These calculated values have been blurred a little, so none is exact.

The approximate HSE06 with spin–orbit coupling functional places the segregation energy ΔE_seg vs. bulk for the S-doped a-Ti₀.₅₀Si₀.₅₀/Si contact (sample 7, dopant on Si site 11 in the film, coordination 7 Ti + 2 Si) at about -2.68 eV.
Within the approximate HSE06 with spin–orbit coupling approximation, the segregation energy ΔE_seg vs. bulk for a-Hf₀.₅₀Si₀.₅₀/Si contact sample 4 with interstitial S in the film (site 3, neighbors: 1 Hf, 5 Si) takes the value about -2.49 eV.
If approximate r2SCAN (VASP, relaxed) is used for B for Si in plane 1 (site 2, with 2 Ti, 2 Ge and 2 Si as neighbours) at a contact of amorphous Ti0.33(Si,Ge)0.67 on Si0.5Ge0.5, sample 4, the resulting segregation energy ΔE_seg vs. bulk is -0.17 eV.
Approximate r2SCAN (VASP, relaxed, cells: 2, spin orbit: False) puts the segregation energy ΔE_seg vs. bulk for the As-doped a-Pt₀.₅₀Si₀.₅₀/Si contact (sample 3, dopant on Si site 1 in plane 4, with 4 Si neighbors) at about -0.99 eV.
For a system consisting of the B-doped a-Ti₀.₅₀Si₀.₅₀/Si contact (sample 23, dopant on Si site 1 in plane 5, with 4 Si neighbors), the approximate r2SCAN (Ansatz, on VASP's structure) segregation energy ΔE_seg vs. bulk is -0.09 eV.
Estimated segregation energy ΔE_seg vs. bulk for Se for Ge in the film (site 3, with 4 Ti, 2 Ge and 1 Si as neighbours) at a contact of amorphous Ti0.50(Si,Ge)0.50 on Si0.5Ge0.5, sample 4 (approximate r2SCAN (VASP, relaxed)): about -2.4 eV.
